Surrogate-model predictions

hexagonal La (0001)/SnSe (100) (Pnma); surrogate r²SCAN+rVV10 (remark: this method failed a lab check: work of separation); work of separation 1.62 J/m²
RbBr (100)/cubic GeTe (100); surrogate r²SCAN+rVV10; work of separation 0.18 J/m²
CuMnAs (001)/TaN (10-11) (P-62m); surrogate r²SCAN+rVV10; work of separation 2.71 J/m²
Sr2Ru3O10 (10-1)/monoclinic Al2O3 (100); surrogate r²SCAN+rVV10 (remark: this method failed a lab check: work of separation); work of separation 0.89 J/m²